Neural-network predictions for possibly hypothetical materials (not first-principles results):

[ML-r2SCAN meta-GGA] crystalline Ti3MgN4/a-HfSiO4 (remark: a learned potential made the glass): unrelaxed work of separation = 1.05 J m⁻²
[ML-r2SCAN meta-GGA] HfAl/a-ZrO2 (remark: a learned potential made the glass): unrelaxed work of separation = 3.22 J m⁻²
[ML-r2SCAN meta-GGA] crystalline HfOsC2/a-Al2O3 (remark: a learned potential made the glass): unrelaxed work of separation = 1.51 J m⁻²
[ML-r2SCAN meta-GGA] Ir3Ru/a-Al2O3, with 7 interfacial O atoms per nm² (remark: a learned potential made the glass): unrelaxed work of separation = 1.49 J m⁻²
[ML-r2SCAN meta-GGA] crystalline RuW/a-Al2O3 (remark: a learned potential made the glass): unrelaxed work of separation = 2.39 J m⁻²
[ML-r2SCAN meta-GGA] Sc3Nb/a-HfSiO4, with 7 interfacial O atoms per nm² (remark: a learned potential made the glass): unrelaxed work of separation = 2.51 J m⁻²
[ML-r2SCAN meta-GGA] crystalline NbTi/a-HfO2, with 4.5 interfacial O atoms per nm² (remark: a learned potential made the glass): unrelaxed work of separation = 3.41 J m⁻²
[ML-r2SCAN meta-GGA] crystalline LuWC2/a-ZrO2 (remark: a learned potential made the glass): unrelaxed work of separation = 2.66 J m⁻²
[ML-r2SCAN meta-GGA] Pb3Mo/a-HfO2 (remark: a learned potential made the glass): unrelaxed work of separation = 0.31 J m⁻²
[ML-r2SCAN meta-GGA] crystalline NbYC2/a-Al2O3 (remark: a learned potential made the glass): unrelaxed work of separation = 2.58 J m⁻²
[ML-r2SCAN meta-GGA] crystalline Os/a-HfSiO4 (remark: a learned potential made the glass): unrelaxed work of separation = 0.84 J m⁻²
[ML-r2SCAN meta-GGA] Tc3Ru on amorphous SiO2 (remark: a learned potential made the glass): unrelaxed work of separation = 1.25 J m⁻²
[ML-r2SCAN meta-GGA] crystalline Co3ScN4/a-Al2O3 (remark: a learned potential made the glass): unrelaxed work of separation = 1.59 J m⁻²
[ML-r2SCAN meta-GGA] crystalline V3HfN4/a-ZrO2 (remark: a learned potential made the glass): unrelaxed work of separation = 2.18 J m⁻²
[ML-r2SCAN meta-GGA] CaLa/a-HfO2 (remark: a learned potential made the glass): unrelaxed work of separation = 2.99 J m⁻²
[ML-r2SCAN meta-GGA] largely disordered Mo3La/a-Al2O3, with 7 interfacial O atoms per nm² (remark: a learned potential made the glass): unrelaxed work of separation = 2.66 J m⁻²
[ML-r2SCAN meta-GGA] ZnPt on amorphous ZrO2 (remark: a learned potential made the glass): unrelaxed work of separation = 1.44 J m⁻²
[ML-r2SCAN meta-GGA] CuTa/a-ZrO2, with 2 interfacial O atoms per nm² (remark: a learned potential made the glass): unrelaxed work of separation = 3.15 J m⁻²
[ML-r2SCAN meta-GGA] NiSi3 on amorphous ZrO2 with 2 O/nm² between them (remark: a learned potential made the glass): unrelaxed work of separation = 2.81 J m⁻²
[ML-r2SCAN meta-GGA] crystalline Ti3YC4/a-ZrO2, with 7 interfacial O atoms per nm² (remark: a learned potential made the glass): unrelaxed work of separation = 3.58 J m⁻²
[ML-r2SCAN meta-GGA] Re3Ga/a-HfSiO4, with 7 interfacial O atoms per nm² (remark: a learned potential made the glass): unrelaxed work of separation = 1.36 J m⁻²
[ML-r2SCAN meta-GGA] AgZr/a-HfO2, with 4.5 interfacial O atoms per nm² (remark: a learned potential made the glass): unrelaxed work of separation = 3.61 J m⁻²
[ML-r2SCAN meta-GGA] crystalline W3MoN4 on amorphous HfO2 with 2 O/nm² between them (remark: a learned potential made the glass): unrelaxed work of separation = 3.30 J m⁻²
[ML-r2SCAN meta-GGA] Bi3Ni on amorphous ZrO2 with 7 O/nm² between them (remark: a learned potential made the glass): unrelaxed work of separation = 2.23 J m⁻²
[ML-r2SCAN meta-GGA] CuNi/a-HfO2 (remark: a learned potential made the glass): unrelaxed work of separation = 1.60 J m⁻²
[ML-r2SCAN meta-GGA] largely disordered BeZr on amorphous ZrO2 (remark: a learned potential made the glass): unrelaxed work of separation = 4.33 J m⁻²
[ML-r2SCAN meta-GGA] Mo3Cu/a-ZrO2 (remark: a learned potential made the glass): unrelaxed work of separation = 2.35 J m⁻²
[ML-r2SCAN meta-GGA] crystalline Zr3Hf on amorphous ZrO2 (remark: a learned potential made the glass): unrelaxed work of separation = 4.42 J m⁻²
[ML-r2SCAN meta-GGA] crystalline WAlC2/a-HfSiO4 (remark: a learned potential made the glass): unrelaxed work of separation = 1.29 J m⁻²
[ML-r2SCAN meta-GGA] AgTi/a-HfO2 (remark: a learned potential made the glass): unrelaxed work of separation = 2.24 J m⁻²
[ML-r2SCAN meta-GGA] AgC on amorphous HfSiO4 (remark: a learned potential made the glass): unrelaxed work of separation = 0.65 J m⁻²
[ML-r2SCAN meta-GGA] IrTl on amorphous SiO2 (remark: a learned potential made the glass): unrelaxed work of separation = 0.10 J m⁻²